compound, theory, remark, work of interfacial separation per unit area [J/m²]
Ga(010)–B-ended AlB2(0001) (aluminium diboride structure) interface, ML-r2SCAN+rVV10, this method failed a lab check, 2.10